Neural-network predictions for materials that may not exist

ML-r2SCAN with hybrid band edges run on a-B0.5Si0.5O0.39N0.91 on 4H-SiC (remark: a learned potential made the glass; this method failed a lab check) finished: conduction band discontinuity (B0.5Si0.5O0.39N0.91 relative to 4H-SiC) = 2.48 eV
ML-r2SCAN+U+rVV10 run on CsTiI3 (001) [P-1], from the bulk band edges finished: IP = 4.21 eV
ML-r2SCAN run on Zn6TiO8 [Fm-3m] finished: conduction-band effective mass = 0.36 mₑ
ML-HSE06 run on Mg3Te2Se [Cc], I incorporated on the Se sublattice (remark: further charges may be stable) finished: (+/0) donor level above the valence band = 3.17 eV
ML-r2SCAN run on Sr2Zn8Ga4Pt7 [Im-3] finished: plasma energy = 3.81 eV
ML-r2SCAN+U run on CsTlZnCoO2 (001) [I4/mmm] finished: surface energy σ = 0.12 J/m^2
ML-r2SCAN+rVV10 run on C3H10N2O5 (100) [Pna21] finished: IP = 5.86 eV
ML-r2SCAN+rVV10 run on a-Hf0.49Si0.44Ti0.07O2 (remark: a learned potential made the glass) finished: mass density (ρ) = 5.68 g/cm^3